Neural-network predictions for known or invented materials

Crystal; Symmetry; Method; Highest plasma frequency [eV]
SrAuSb; P-6m2; ML-r²SCAN+rVV10; 2.49